A machine-learned model estimated all of the following values to approximate the stated functional; they are not calculations or measurements. Some random noise has been added.

As for a boron interstitial next to a molybdenum interstitial in α-Ge, the binding energy (positive if they attract) (between neutral defects) with ML-estimated HSE06 comes out at 1.9 eV.
Modelling the Sr-Sr pair (Sr_Si–Sr_Ge) in zinc-blende GeSi (ordered arrangement of the alloy atoms) with ML-estimated HSE06, one finds that the E_bind for neutral defects (positive if bound) is 1.9 eV.
At the ML-estimated HSE06 level, the E_b for neutral pair from neutral constituents (positive = bound) for a complex of substitutional oxygen on the silicon site and substitutional hydrogen on the silicon site in zinc-blende Si0.5Ge0.5 (F-43m, an ordered alloy) is 1.28 eV.
Modelling Cd on Ge's site next to Li on Ge's site in diamond-cubic Ge (Fd-3m) with ML-estimated HSE06, one finds that the pair binding energy for neutral defects (positive means attraction) is 1.09 eV.
ML-estimated HSE06 puts the pairing energy for neutral pair from neutral constituents (energy cost of separating the pair) for a hafnium-on-germanium substitution complexed with an antimony-on-germanium substitution (Hf_Ge–Sb_Ge) in zinc-blende SiGe (ordered alloy) at about 0.7 eV.
This section concerns a vacancy decorated with three Bi on adjacent substitutional sites in diamond-cubic Ge (Fd-3m) with an interstitial Hf atom attached, whose incremental binding energy (separate cluster and interstitial minus the combined complex, all neutral) in ML-estimated HSE06 is about 1.6 eV.
The total association energy (energy released when the vacancy and all dopants come together, all species neutral) obtained with ML-estimated HSE06 for a vacancy with one Ga and three Sb on neighbouring lattice sites in diamond cubic Si (#227) is 6.0 eV.
For the neutral-interstitial binding energy of interstitial Zr bound to a dopant-vacancy complex of composition Ge4V in diamond cubic Si (Fd-3m), ML-estimated HSE06 yields about 2.82 eV.
For Ni at an interstitial site bound to a single P3V defect in diamond-cubic germanium, ML-estimated HSE06 gives the attachment energy (one extra neutral interstitial joining a neutral cluster, positive if bound) as 3.6 eV.
What does ML-estimated HSE06 give for the E$_{bind}$ (neutral defects, energy released on pairing) of the Ca–Au complex (Ca$_\text{Ge}$–Au$_\text{i}$) in diamond-cubic Ge? about 2.4 eV.
The value we adopt for the ML-estimated HSE06 association energy for neutral defects (positive means attraction) of the Hf<sub>i</sub>-N<sub>i</sub> complex in zincblende Si<sub>0.5</sub>Ge<sub>0.5</sub> (compositionally ordered alloy) is 2.3 eV.
For a system consisting of C on Si's site next to Hf on Si's site in diamond cubic Si (Fd-3m), the ML-estimated HSE06 association energy for neutral defects (energy released on pairing) is about 1.9 eV.
